Q: What does ML-r²SCAN give for amorphous hafnium zirconium oxynitride (Zr/(Hf+Zr) = 0.12, N/(N+O) = 0.05) (remark: a learned potential made the glass)?
A: The static dielectric constant is 21.

Q: What does ML-r²SCAN give for amorphous In43Ag6Se34Te17 (remark: a learned potential made the glass)?
A: The static dielectric constant is 21.